Estimated by a model fitted to DFT

We ran ML-estimated r2SCAN+rVV10 on hexagonal ZnO(0001)A/rhombohedral ZrCl₂(0001) and found that its interfacial work of separation is 0.47 J m⁻². We ran ML-estimated r2SCAN+rVV10 on marcasite-type CuSe₂(010)/chalcopyrite AgAlTe₂(110) (remark: this method failed a lab check: work of separation) and found that its interfacial work of separation is 0.28 J m⁻². When monoclinic Pt₃Si(110)/tetragonal BaTiO₃(100) is calculated with ML-estimated r2SCAN+rVV10 (remark: this method failed a lab check: work of separation), the interfacial work of separation is 1.59 J m⁻². We ran ML-estimated r2SCAN+rVV10 on TiSi₂(001) [Fddd]/L21 Co₂FeAl(111) and found that its interfacial work of separation is 4.43 J m⁻².